Learned estimates of DFT results for materials that may not exist

Calculations on the In0.1875Ga0.8125As0.5625P0.4375/ZnMgSe (Zn fraction 0.5625) heterojunction, coherently strained to (001)-oriented In0.125Ga0.875As with ML-HSE06 + SOC (remark: this method failed a lab check) yield a CBO (Zn0.5625Mg0.4375Se relative to In0.1875Ga0.8125As0.5625P0.4375) of 0.23 eV. With ML-DFT (r2SCAN), we obtain for Sr2Ir3GeGa4 (space group P-4m2) a bulk modulus B of 110 GPa. Calculations on the (0 1 1) facet of orthorhombic Cd3AgBS5 (space group C2221) with ML-DFT (r2SCAN) yield an ionization potential (IP) of 6.00 eV. With ML-r2SCAN+rVV10, we obtain for triclinic GaMnYTe3 (space group P-1) a valence-band hole effective mass of 0.68 m_e. With ML-r2SCAN+rVV10 with HSE06 band edges, we obtain for monolayer GaSe on PtTe2 (remark: this method failed a lab check) a Schottky barrier Φn of 0.98 eV. Calculations on the (102) surface of YAgF4 (space group P4/mmm) (from the bulk band edges) with ML-hybrid DFT (HSE06) yield an ionization potential (IP) of 7.58 eV. Calculations on amorphous Si20Ge10Te70 with ML-r2SCAN+D3 (remark: a learned potential made the glass) yield an energy of formation per atom of 0.04 eV atom⁻¹. With ML-DFT (r2SCAN), we obtain for the (11-22) facet of hexagonal Zn6Pt4La (space group P-6m2) a surface energy of 1.24 J/m^2.